A N-on-O substitution (N(O)) in lanthanum orthoantimonate (P21/c) was studied in ML-r2SCAN with HSE06 band edges (remark: further charges may be stable), where its ε(1+/0) − E_v equals 1.09 eV.

Within ML-r2SCAN+rVV10, Al1 O12 Sb3 Sc2 (P21/c) is found to have an enthalpy of formation of -2.53 eV per atom.

Within ML-r2SCAN meta-GGA, the dilute limit of Ru doping in α-chromium metal is found to have a heat of solution ΔH_sol from the pure element of 0.41 eV.

cadmium pyrotantalate (C2/m) was studied in ML-HSE06 hybrid DFT, where its estimated bandgap equals 4.84 eV.

Si0.49Sr0.39Ti0.12O0.839N0.514 glass was studied in ML-HSE06 hybrid DFT (remark: a learned potential made the glass), where its estimated gap with tail states equals 3.44 eV.

Within ML-r2SCAN meta-GGA, a neutral Si vacancy in LaSc2Si6 (I4/m) (Si-rich) is found to have a formation enthalpy of 0.32 eV.

the (21-30) Br1 Ca2 Ga2 surface (P63/mmc) was studied in ML-r2SCAN meta-GGA, where its workfunction equals 3.10 eV.

Ag1 Ge1 Mn2 Te4 (I-42m) was studied in ML-r2SCAN+rVV10, where its modulus of rigidity equals 9.5 GPa.

Vacancy-mediated Ca self-diffusion in calcium iridate (Pnma) (ion charge: 2, path: the easiest) was studied in ML-r2SCAN on a learned potential's paths, where its E_m equals 2.24 eV.

the interface of germanium with In0.0625Al0.9375As0.9375P0.0625, pseudomorphic on In0.344Ga0.656P(001) was studied in ML-HSE06 + spin-orbit coupling (remark: this method failed a lab check), where its VBM of Ge relative to In0.0625Al0.9375As0.9375P0.0625 equals 1.18 eV.

Within ML-r2SCAN meta-GGA, crystalline Zr3NbN4 in contact with a-ZrO2 (remark: a learned potential made the glass) is found to have a work of separation W_sep without relaxation of 2.55 J/m2.

Within ML-r2SCAN+rVV10, a gallium(010)/V-terminated vanadium aluminum carbide (0001) stack (remark: this method failed a lab check) is found to have an interface separation energy of 3.70 J/m2.